Calculated results with some random noise added

Au(i) carrying total charge +1 in SnO2 (rutile) was studied in approximate r2SCAN, where its migration enthalpy (along [0 0 1]) equals 0.04 eV.

Hf_Ga bound to a nearest-neighbour Ga vacancy, q = -2 in zinc-blende GaSb was studied in approximate HSE06 (remark: At the lowest form or the saddle a carrier is only weakly bound, and spreads over much of the supercell), where its kinetic barrier to long-range diffusion (in all three dimensions) equals 2.24 eV.